Estimates, from a fitted model

For each compound: ML-estimated Debye θ [K]; ML-estimated linear thermal expansion coefficient [ppm/K]; ML-estimated room-temperature thermal conductivity [W/(m K)]
Mn$_{1.7}$Sn$_{1.3}$Ni$_2$, 298 13.9 24.5
VNb$_2$Cr, 330 7.9 32.7
Bi$_5$PdLa$_3$, 167 15.6 6.9
MgPd$_{0.3125}$Pt$_{0.9375}$Bi, 186 14.3 17.2
PtYC$_2$, 397 8.4 13.5
Pb$_3$Y$_5$Li (No. 193), 212 14.6 2.07
Ni$_{17}$Te$_{15}$, 251 15.8 17.1
LiCu$_{11}$H$_{12}$C, 375 21.8 10.4
PGe$_{12}$Ni$_4$, 344 13.9 17.9
In$_2$Co$_3$Se$_2$, 283 13.9 2.16
BiCaK, 189 21.2 1.77
Ce0.63Y0.37, 150 7.3 8.2
Sn$_3$Be$_3$Nd$_2$As$_6$P$_2$, 314 8.8 2.55
NiYb$_2$ (No. 227), 161 18.3 3.89
Ga0.72Fe0.28As, 308 9.0 6.4
Ni$_4$ScGe, 391 12.2 12.4
Co$_2$SrO$_4$, 418 9.4 5.1
RbZrTe3Au, 139 22.0 0.55
Hf$_{0.83}$Ta$_{0.17}$, 192 6.4 18.6
vanadium antimonide, 303 11.5 8.8
ZnLi$_4$Ba$_2$I$_2$O$_4$, 259 21.8 1.19
Cu$_4$AlYb, 305 15.1 37.2
GePdLu, 263 13.3 13.4
NaPS$_3$, 224 26.7 1.56